crystal & symmetry & case & method & energy of formation [eV] \\
\hline
potassium selenide K$_{2}$Se$_{3}$ & Cmce & neutral missing K atom (v$_{K}$), K-rich conditions & ML-r2SCAN meta-GGA & 3.41 \\